Estimates, from a fitted model

Here, U3Cs6Si8Sb2S32 has an ML-estimated volume per atom V₀ of 27.9 Å³.
pretty sure the ML-estimated formation energy of LiUOF5 is -3.45 eV/atom